Estimated by a model fitted to DFT

The 1NN complex of the H interstitial with substitutional Sn on the Ge site in quartz-type GeO2 was studied in ML-predicted HSE06, where its binding energy, neutral complex from neutral partners equals 0.33 eV. Within estimated HSE06, C on N's site next to Sc on Si's site in β-Si3N4 is found to have a binding energy of the complex formed via C_N(0) + Sc_Si(-1) → C_N–Sc_Si(-1) of -0.3 eV. Within surrogate HSE06, a complex of the Ti-on-Sc substitution and Ta at a site normally held by Sc at nearest-neighbour separation in cubic Sc2O3 is found to have a E_B (neutral) of 0.39 eV. A vacancy of In next to a vacancy of In in bixbyite In2O3 was studied in ML-HSE06, where its pair binding energy at total charge +1 equals 1.43 eV. Within ML-r2SCAN, Pd in interstitial configuration in charge state +1 in SiGe, ordered as zinc blende (the real alloy is random) is found to have a diffusion barrier of 0.28 eV. Within surrogate HSE06, Sn on Hf's site next to interstitial Co in monoclinic HfO2 is found to have a binding energy (positive if they attract) (Sn_Hf(0) + Co_i(+3) → Sn_Hf–Co_i(+3)) of 0.2 eV. Y on the Al site paired with a V_O vacancy in theta-Al2O3 (space group C2/m) was studied in estimated HSE06, where its binding energy (positive if they attract) (Y_Al(0) + v_O(+2) → Y_Al–v_O(+2)) equals 0.77 eV. Within ML-estimated HSE06, the F interstitial in the -1 charge state in zinc-blende CdTe is found to have a migration barrier of 0.99 eV.